* non-crystalline Nb2O5-SiO2 (molar ratio 61.3:38.7): ML-r²SCAN with HSE06's shift (remark: a learned potential made the glass; this method failed a lab check) estimated optical band gap (Tauc) 4.30 eV
* amorphous Ti86Ta8Bi6 oxide: ML-r²SCAN with HSE06's shift (remark: a learned potential made the glass; this method failed a lab check) estimated optical band gap (Tauc) 3.93 eV
* non-crystalline S49Ge21In16Te14: ML-r²SCAN with HSE06's shift (remark: a learned potential made the glass; this method failed a lab check) estimated optical band gap (Tauc) 1.32 eV
* amorphous Ta48Na27Pb25 oxide: ML-r²SCAN with HSE06's shift (remark: a learned potential made the glass; this method failed a lab check) estimated optical band gap (Tauc) 4.15 eV
* non-crystalline Ta2O5-PbO (molar ratio 83.5:16.5): ML-r²SCAN with HSE06's shift (remark: a learned potential made the glass; this method failed a lab check) estimated optical band gap (Tauc) 4.53 eV
* amorphous Hf49Si29Al22 oxide: ML-r²SCAN with HSE06's shift (remark: a learned potential made the glass; this method failed a lab check) estimated optical band gap (Tauc) 5.86 eV
* amorphous Ti84Pb16 oxide: ML-r²SCAN with HSE06's shift (remark: a learned potential made the glass; this method failed a lab check) estimated optical band gap (Tauc) 3.76 eV
* non-crystalline Zr0.4Y0.3Al0.3O0.58N0.74: ML-r²SCAN with HSE06's shift (remark: a learned potential made the glass; this method failed a lab check) estimated optical band gap (Tauc) 3.25 eV
* non-crystalline GeO2-doped TiO2 (12 mol% GeO2): ML-r²SCAN with HSE06's shift (remark: a learned potential made the glass; this method failed a lab check) estimated optical band gap (Tauc) 4.05 eV
* non-crystalline SiO2-Al2O3-SnO2 (molar ratio 71.6:13.6:14.8): ML-r²SCAN with HSE06's shift (remark: a learned potential made the glass; this method failed a lab check) estimated optical band gap (Tauc) 4.78 eV
* non-crystalline Te46In33Si12As9: ML-r²SCAN with HSE06's shift (remark: a learned potential made the glass; this method failed a lab check) estimated optical band gap (Tauc) 0.76 eV
* amorphous Ni58B42 oxynitride with 74% N: ML-r²SCAN with HSE06's shift (remark: a learned potential made the glass; this method failed a lab check) estimated optical band gap (Tauc) 2.93 eV
* non-crystalline La2O3-ZrO2-B2O3 (molar ratio 41.7:48.5:9.8): ML-r²SCAN with HSE06's shift (remark: a learned potential made the glass; this method failed a lab check) estimated optical band gap (Tauc) 5.27 eV
* non-crystalline Te63Se19Ge13Ga5: ML-r²SCAN with HSE06's shift (remark: a learned potential made the glass; this method failed a lab check) estimated optical band gap (Tauc) 0.72 eV
* non-crystalline HfO2-TiO2-WO3 (molar ratio 59:34:7): ML-r²SCAN with HSE06's shift (remark: a learned potential made the glass; this method failed a lab check) estimated optical band gap (Tauc) 4.13 eV
* non-crystalline TiO2-SiO2-La2O3 (molar ratio 51.1:35.2:13.6): ML-r²SCAN with HSE06's shift (remark: a learned potential made the glass; this method failed a lab check) estimated optical band gap (Tauc) 4.41 eV
* non-crystalline Al0.49La0.29Hf0.13Si0.09O0.64N0.64: ML-r²SCAN with HSE06's shift (remark: a learned potential made the glass; this method failed a lab check) estimated optical band gap (Tauc) 3.82 eV
* non-crystalline Al2O3-Ta2O5-Y2O3-ZrO2 (molar ratio 63.2:17.9:7.5:11.3): ML-r²SCAN with HSE06's shift (remark: a learned potential made the glass; this method failed a lab check) estimated optical band gap (Tauc) 5.13 eV
* non-crystalline SiO2-Nb2O5 (molar ratio 91.9:8.1): ML-r²SCAN with HSE06's shift (remark: a learned potential made the glass; this method failed a lab check) estimated optical band gap (Tauc) 5.14 eV
* amorphous Ge46S32Te22: ML-r²SCAN with HSE06's shift (remark: a learned potential made the glass; this method failed a lab check) estimated optical band gap (Tauc) 0.69 eV
* non-crystalline PbO-SiO2 (molar ratio 68:32): ML-r²SCAN with HSE06's shift (remark: a learned potential made the glass; this method failed a lab check) estimated optical band gap (Tauc) 3.36 eV
* non-crystalline TiO2-La2O3-HfO2 (molar ratio 49.1:19.8:31.1): ML-r²SCAN with HSE06's shift (remark: a learned potential made the glass; this method failed a lab check) estimated optical band gap (Tauc) 4.46 eV
* non-crystalline HfO2-ZrO2-Ta2O5 (molar ratio 64.9:27:8.1): ML-r²SCAN with HSE06's shift (remark: a learned potential made the glass; this method failed a lab check) estimated optical band gap (Tauc) 5.00 eV
* a-Nb45Sn33Ag12Sb10: ML-r²SCAN with HSE06's shift (remark: a learned potential made the glass; this method failed a lab check) estimated optical band gap (Tauc) 1.88 eV